Q: What does ML-HSE06 give for ZnH11C5N3Cl3 (Pc, monoclinic)?
A: The estimated band gap is 5.54 eV.

Q: What does ML-HSE06 give for Al2TeSe2 (Cmc21, orthorhombic)?
A: The estimated band gap is 2.81 eV.

Task: estimate the ML-HSE06 result for K4Zr2TiO4(SnO3)4 (C2/c, monoclinic).
Answer: estimated band gap 4.44 eV

Task: estimate the ML-HSE06 result for La5Ga3O12 (P63/mmc, hexagonal).
Answer: estimated band gap 4.62 eV

Task: estimate the ML-HSE06 result for BaLa2Ga2As4 (Pc).
Answer: estimated band gap 0.44 eV

Task: estimate the ML-G0W0 with spin-orbit coupling result for PaSbS4 (C2/m, monoclinic).
Answer: estimated band gap 1.90 eV

Task: estimate the ML-HSE06 result for CrF3·9H2O (R3, rhombohedral).
Answer: estimated band gap 6.18 eV

Q: What does ML-HSE06 give for NaLaTe4 (P4/nbm, tetragonal)?
A: The estimated band gap is 0.79 eV.

Task: estimate the ML-HSE06 result for RaLa2Ge2Si2S (I4cm).
Answer: estimated band gap 0.22 eV

Task: estimate the ML-HSE06 result for Al5Ga5As8P2 (P21/c, monoclinic).
Answer: estimated band gap 1.92 eV

Q: What does ML-HSE06 give for SrLa2MnO6 (Cmcm, orthorhombic)?
A: The estimated band gap is 3.15 eV.

Task: estimate the ML-HSE06 result for LaMg3BiAs3 (P4/mbm, tetragonal).
Answer: estimated band gap 0.00 eV

Q: What does ML-QSGW give for aluminium chloride (AlCl3) (P21/c, monoclinic)?
A: The estimated band gap is 9.56 eV.

Task: estimate the ML-HSE06 result for Sc3RhNTe (Pm).
Answer: estimated band gap 0.00 eV

Q: What does ML-G0W0 with spin-orbit coupling give for lutetium niobate (LuNbO4) (P4/mmm, tetragonal)?
A: The estimated band gap is 3.48 eV.

Task: estimate the ML-HSE06 result for Ag2TlVS4 (I-42m).
Answer: estimated band gap 1.64 eV

Q: What does ML-G0W0 with spin-orbit coupling give for RaTi(BO3)2 (R-3, rhombohedral)?
A: The estimated band gap is 4.92 eV.

Q: What does ML-HSE06 give for LiAuSiS4 (P-42c, tetragonal)?
A: The estimated band gap is 2.06 eV.

Task: estimate the ML-G0W0 with spin-orbit coupling result for Sr3CdZn2As4 (P42mc, tetragonal).
Answer: estimated band gap 1.01 eV

Q: What does ML-GW (G₀W₀@r²SCAN) give for TlAcO2 (R-3m, rhombohedral)?
A: The estimated band gap is 3.08 eV.

Q: What does ML-HSE06 give for Li3Y2RhS6 (C2/m)?
A: The estimated band gap is 2.42 eV.

Task: estimate the ML-HSE06 result for Ru18H13N3 (P-1, triclinic).
Answer: estimated band gap 0.00 eV

Q: What does ML-HSE06 give for holmium oxybromide (HoOBr) (R-3m, rhombohedral) (remark: 4f levels left out)?
A: The estimated band gap is 4.99 eV.

Task: estimate the ML-HSE06 result for Cs2Tb3SbOsCl9 (P3m1) (remark: 4f levels left out).
Answer: estimated band gap 1.25 eV